Machine-learning estimates, not calculations

With ML-predicted HSE, we obtain for Na on Si's site next to Zn on Si's site in α-quartz SiO2 (P3221) (remark: shallow levels aren't counted) a transition level ε(0/+) measured down from the CBM of 6.45 eV. Calculations on a nearest-neighbor Fe(Hf)–Fe(Hf) pair in o-hafnium oxide (Pca21) with surrogate HSE (remark: shallow levels aren't counted) yield a transition level ε(2-/-) measured down from the CBM of 4.56 eV. With ML-HSE, we obtain for a nearest-neighbor Zn(Ga)–Mn(i) pair in gallium phosphide (remark: shallow levels aren't counted) a transition level ε(-/0) measured down from the CBM of 0.5 eV. With ML-predicted HSE, we obtain for a nearest-neighbor C(i)–F(i) pair in magnesium oxide (remark: shallow levels aren't counted) a transition level ε(0/+) measured down from the CBM of 3.39 eV. With estimated HSE, we obtain for a nearest-neighbor Cu(In)–V(In) pair in cubic indium oxide (remark: shallow levels aren't counted) a transition level ε(-/0) measured down from the CBM of 1.09 eV. Calculations on a nearest-neighbor Mo(C)–O(C) pair in 4H-silicon carbide (P63mc) with ML-predicted HSE (remark: shallow levels aren't counted) yield a transition level ε(3+/4+) measured down from the CBM of 2.51 eV. With ML-HSE, we obtain for a nearest-neighbor La(Ga)–P(O) pair in monoclinic gallium oxide (remark: shallow levels aren't counted) a transition level ε(+/3+) measured down from the CBM of 2.21 eV. Calculations on a nearest-neighbor Al(Zn)–Nb(Zn) pair in zinc telluride with ML-estimated HSE (remark: shallow levels aren't counted) yield a transition level ε(0/+) measured down from the CBM of 0.73 eV.